Learned estimates of DFT results for possibly hypothetical materials (not first-principles results):

Y2NiRh4B4 in P21/c was studied in ML-r2SCAN, quasi-harmonic to first order, where its α_V/3 at 300 K (r2SCAN) equals 8.0 10⁻⁶/K.
Within ML-r2SCAN, quasi-harmonic to first order, Fe15Pd44P in #83 is found to have an α_V/3 at 300 K (r2SCAN) of 12.3 10⁻⁶/K.
AlSi4MoRu2PtW in #156 was studied in ML-r2SCAN, quasi-harmonic to first order, where its α_V/3 at 300 K (r2SCAN) equals 6.6 10⁻⁶/K.
Within ML-r2SCAN, quasi-harmonic to first order, MgNbIrZn in #216 is found to have an α_V/3 at 300 K (r2SCAN) of 9.1 10⁻⁶/K.